Estimates, from a fitted model

Columns: ML-estimated Debye temperature Θ_D [K]; ML-estimated thermal expansion coefficient [10⁻⁶/K]; ML-estimated average atomic volume [Å³]; ML-estimated bulk modulus [GPa]; ML-estimated indentation hardness [gigapascals]
CuI2 = 134, 23.0, 32.1, 18, 0.79
Zr0.7Hf0.3As1.4Se0.5 = 334, 11.0, 19.49, 110, 4.62
FeLaN = 322, 9.8, 16.47, 120, 7.9
Sc6Ni6In21Bi5Te7 = 187, 16.4, 24.2, 57, 2.24
Mg5Cr = 379, 20.8, 21.1, 46, 1.36
HfLuZr = 215, 7.5, 24.8, 75, 1.79
Re3Ge6.83Ga0.17 = 428, 10.3, 15.48, 180, 7.8
Fe0.4Pd0.6 = 329, 13.5, 13.93, 180, 2.90